ML-r2SCAN and r2SCAN+rVV10 predicts that Fr₂Nd₉PtSe₆I₂₁ [Cc] has a static dielectric constant of 10.5.
ML-r2SCAN+rVV10 gives Ru(0001) on Ti2N(110) (anti-rutile structure) (remark: this method failed a lab check) a work of separation of 4.14 J/m².
an ML model of a dielectric-dependent hybrid with spin–orbit coupling predicts that the β-AlInₓGa₁₋ₓO₃ (x = 0.25)/β-Al₀.₅In₀.₂₅Ga₁.₂₅O₃ interface, pseudomorphic on β-AlGaO₃(010) (remark: this method failed a lab check) has a hole barrier from the first layer into the second of -0.19 eV.
ML-r2SCAN with HSE06 band edges predicts that K vacancy in K5Si7SnAs12P [P21] (remark: further charges may be stable) has a transition level above valence band (0/-1) of 0.15 eV.
an ML model of a dielectric-dependent hybrid with spin–orbit coupling predicts that β-Al0.75Ga1.25O3/β-In0.25Ga1.75O3 on β-Al1.5In0.25Ga0.25O3(001) (remark: this method failed a lab check) has an electron barrier from the first layer into the second of -0.87 eV.
ML-r2SCANh gives BiNbO₄ [I4̄] (remark: without LO-TO splitting) a highest zone-center phonon of 889 cm-1.
ML-r2SCAN gives La₂V₂SbC₂ [Pmmn] a plasma frequency of 2.22 eV.
ML-r2SCAN+rVV10 with HSE06 band edges gives copper(001)/lanthanum scandate (001) (orthorhombic perovskite type) an electron barrier of 2.35 eV.
ML-r2SCAN gives PuTa₆Se₈ [R3̄] an estimated band gap of 0.00 eV.
ML-r2SCAN predicts that Sr₂Ca₃Tl₅Br₁₅ [Pnma] has a formation energy of -1.79 eV/atom.
ML-HSE06 with spin–orbit coupling gives the Si₁₋ₓGeₓ (x = 0.96875)/InₓGa₁₋ₓAs (x = 0.3125) interface, pseudomorphic on InP(001) (remark: this method failed a lab check) an electron barrier from the first layer into the second of -0.10 eV.
an ML model of a learned potential predicts that amorphous Si63Al24Y13 oxide has a density of 2.69 g/cm³.